Estimates, from a fitted model

# ML-estimated high-frequency dielectric constant; ML-estimated Debye temperature [K]; ML-estimated band gap E_g [electron-volts]; ML-estimated melting point [kelvin]; ML-estimated energy of formation [eV/atom]
CaZn3Si2S8 = 5.1, 320, 3.60, 1326, -1.14
KGa2I7 = 4.02, 110, 3.06, 530, -0.82
LiTmO2 = 3.30, 430, 6.18, 2172, -3.28
Al0.64Ga0.23In0.13N0.96O0.04 = 4.48, 700, 4.11, 2193, -1.25
DyCoS3 = 10.9, 330, 0.70, 1480, -1.39
cadmium antimonide CdSb2 = 16.7, 170, 0.58, 723, -0.03
SrCuCl4 = 3.07, 220, 2.71, 861, -1.79
MgPbO3 (R3c) = 4.75, 420, 2.46, 1644, -1.82
erbium tungsten oxide Er2W3O12 = 3.81, 300, 3.91, 1483, -2.75
KSb2O5 (Pmmn) = 3.34, 370, 3.10, 1452, -1.74
thallium zinc gallium selenide Tl2ZnGaSe4 = 8.0, 170, 1.59, 1028, -0.61
Ca8Ti9S2N16 = 7.0, 530, 1.88, 1921, -1.62
ReCl1.6Br2.4 = 5.00, 130, 1.31, 543, -0.60
lead zirconium titanium oxide PbZr0.11Ti0.89O3 = 5.8, 310, 3.72, 1388, -2.54
SnP2S2.4Se3.6 = 7.5, 190, 1.85, 773, -0.27
lanthanum vanadium nitride LaVN3 = 10.9, 450, 1.08, 1794, -1.23
palladium bromide PdBr = 7.5, 160, 1.26, 759, -0.36
scandium mercury sulfide Sc2HgS4 (Fd-3m) = 6.8, 260, 1.67, 1627, -1.62
zinc mercury fluoride Zn0.2Hg0.8F2 = 2.77, 190, 4.21, 789, -1.78
AgPW2O8 = 4.37, 320, 2.57, 1192, -2.01
BCuSe2 = 7.7, 340, 3.01, 1201, -0.25
potassium cobalt selenide K2CoSe2 (Ibam) = 3.94, 180, 2.03, 1064, -1.01
K4LuRu2Br15 = 3.70, 120, 1.66, 711, -1.30
NaAgN2O6 = 2.64, 240, 3.71, 531, -0.61
SeF2 = 2.85, 180, 3.63, 380, -1.39
Al0.31In0.69N (P63mc) = 5.6, 480, 2.01, 1884, -0.54
cobalt tribromide (CoBr3) = 5.2, 150, 1.76, 503, -0.59
KGaFe3Bi3O11 = 5.1, 330, 2.05, 1282, -1.63
K2BaSbHS4 = 4.13, 190, 2.76, 959, -1.19
LiAlP2O7 = 2.59, 690, 8.44, 1319, -2.82
cerium iridium phosphide CeIr4P12 = 17.8, 450, 0.43, 1815, -0.82
VAuSe4 = 13.0, 180, 0.66, 963, -0.40